{"formula": "In4ZnGa4", "sg": "I4/mmm, No. 139", "xc": "ML-r2SCAN", "R(450 nm) [%]": 91.0}
{"formula": "Zr2N2Po", "sg": "I4/mmm, No. 139", "xc": "ML-r2SCAN", "R(450 nm) [%]": 33.3}
{"formula": "Pt9FeCr2", "sg": "P4/mmm, No. 123", "xc": "ML-r2SCAN", "R(450 nm) [%]": 64.1}
{"formula": "Ag15Mg4Y14La7", "sg": "P2/m, No. 10", "xc": "ML-r2SCAN", "R(450 nm) [%]": 49.9}